# Surrogate-model predictions

Formula  Method  Remark  Formation energy [eV atom⁻¹]
amorphous SnO2–B2O3 (90.1 mol% SnO2, 9.9 mol% B2O3)  ML-r2SCAN+rVV10  a learned potential made the glass  -1.82